Surrogate-model predictions

R-3m PtCoO2(0001) on Fm-3m Pd(111) by ML-r2SCAN+rVV10 -> interface separation energy 5.1 J m-2
body-centered cubic Nb(100)/CsCl-type VTc(110) interface by ML-r2SCAN+rVV10 -> interface separation energy 4.54 J m-2
cubic Cu3Au(100)/orthorhombic PdSi(101) interface by ML-r2SCAN+rVV10 -> interface separation energy 2.9 J m-2
rhombohedral CaCO3(10-14)/B1 MgO(100) interface by ML-r2SCAN+rVV10 -> interface separation energy 0.66 J m-2